Machine-learning estimates, not calculations

hexagonal manganese antimonide (101̄0)/cubic lithium bromide (100) junction; ML-r2SCAN+rVV10 (remark: this method failed a lab check: work of separation); work of separation 0.22 J/m²
W(110) on W2B(101) (CuAl2 structure); ML-r2SCAN+rVV10 (remark: this method has passed no lab check, and failed one on pairs that react); work of separation 5.7 J/m²
hexagonal Ta₂GaC (0001)/wurtzite-stannite Cu₂MgSiSe₄ (010) junction; ML-r2SCAN+rVV10 (remark: this method failed a lab check: work of separation); work of separation 2.39 J/m²
orthorhombic Cu₃Sn (100)/rhombohedral indium monoselenide (0001) junction; ML-r2SCAN+rVV10 (remark: this method failed a lab check: work of separation); work of separation 0.29 J/m²
orthorhombic yttrium monosilicide (111)/chalcopyrite CuBS₂ (110) junction; ML-r2SCAN+rVV10 (remark: this method failed a lab check: work of separation); work of separation 1.43 J/m²
scheelite calcium tungstate (112)/rhombohedral yttrium iodide (0001) junction; ML-r2SCAN+rVV10; work of separation 0.24 J/m²
Pnma Pt2Ge3(100) on R-3m NaHoS2(0001); ML-r2SCAN+rVV10 (remark: this method failed a lab check: work of separation); work of separation 0.82 J/m²
cubic MgAg (100)/α-V₃S (110) junction; ML-r2SCAN+rVV10; work of separation 2.29 J/m²
α-Pt₂Si (101)/cubic yttrium phosphide (100) junction; ML-r2SCAN+rVV10; work of separation 1.91 J/m²
cubic ZrMo₂ (100)/rock-salt potassium fluoride (100) junction; ML-r2SCAN+rVV10 (remark: this method failed a lab check: work of separation); work of separation 0.91 J/m²
P-3m1 TiTe2(0001) on I4/mmm MoSi2(110); ML-r2SCAN+rVV10; work of separation 1.02 J/m²
gold (001) deposited on Sr-terminated strontium zirconate (010); ML-r2SCAN+rVV10 (remark: this method failed a lab check: a work of adhesion's change between two substrates); work of separation 0.91 J/m²